Estimates for ideal, clean interfaces

Task: estimate the ML-estimated r2SCAN+rVV10 result for Fm-3m Rb2O(110) on F-43m AlAs(110).
Answer: work of separation W_sep 1.22 J/m^2

Task: estimate the ML-estimated r2SCAN+rVV10 result for the CuPd(110)/molybdenum disilicide-type MoSi2(001) interface (remark: this method has passed no lab check, and failed one on pairs that react).
Answer: work of separation W_sep 4.01 J/m^2

Task: estimate the ML-estimated r2SCAN+rVV10 result for TbMg(100) on top of cubic CuI(100) (remark: this method failed a lab check: work of separation).
Answer: work of separation W_sep 1.96 J/m^2

Q: What does ML-estimated r2SCAN+rVV10 give for the CuAu(101)/N-terminated TaN(0001) (tungsten carbide type) interface (remark: this method has passed no lab check, and failed one on pairs that react)?
A: The work of separation W_sep is 2.07 J/m^2.

Task: estimate the ML-estimated r2SCAN+rVV10 result for YCo5(0001) on top of Bi3Se4(0001).
Answer: work of separation W_sep 2.28 J/m^2

Q: What does ML-estimated r2SCAN+rVV10 give for ThCl4(100) on top of Th2N2Te(102)?
A: The work of separation W_sep is 0.3 J/m^2.

Q: What does ML-estimated r2SCAN+rVV10 give for P213 CoSi(111) on Fm-3m SrF2(111) (remark: this method failed a lab check: work of separation)?
A: The work of separation W_sep is 0.55 J/m^2.

Q: What does ML-estimated r2SCAN+rVV10 give for A15 W(100) on top of Ti3B4(001)?
A: The work of separation W_sep is 4.6 J/m^2.

Task: estimate the ML-estimated r2SCAN+rVV10 result for Co2MnSi(111) on top of LaCd(110).
Answer: work of separation W_sep 3.12 J/m^2

Q: What does ML-estimated r2SCAN+rVV10 give for hexagonal CdS(0001)A on top of InSe(0001) [P63/mmc]?
A: The work of separation W_sep is 0.27 J/m^2.

Q: What does ML-estimated r2SCAN+rVV10 give for Ag3AsSe3(11-20) on top of RbLaO2(10-14)?
A: The work of separation W_sep is 0.72 J/m^2.

Q: What does ML-estimated r2SCAN+rVV10 give for Ba3In2O6(001) on top of CaMg2As2(10-11)?
A: The work of separation W_sep is 1.15 J/m^2.

Task: estimate the ML-estimated r2SCAN+rVV10 result for P63/mmc ZrNi3(0001) on Pm-3m HfRu(111).
Answer: work of separation W_sep 4.16 J/m^2

Q: What does ML-estimated r2SCAN+rVV10 give for Sb2Te(0001) on top of RbSmS2(0001) (remark: this method failed a lab check: work of separation)?
A: The work of separation W_sep is 0.24 J/m^2.

Task: estimate the ML-estimated r2SCAN+rVV10 result for I-42m V3S(101) on Pm-3m PrCd(111).
Answer: work of separation W_sep 2.53 J/m^2

Q: What does ML-estimated r2SCAN+rVV10 give for Ni3S2(10-11) on top of SrMg2N2(10-11) (remark: this method failed a lab check: work of separation)?
A: The work of separation W_sep is 0.99 J/m^2.